Surrogate-model predictions

Formula & Functional & Work of separation [J m⁻²] \\
\hline
Ni₃Sn₄ (100) [C2/m]/Ta (110) [Im-3m] & surrogate r2SCAN+rVV10 & 3.5 \\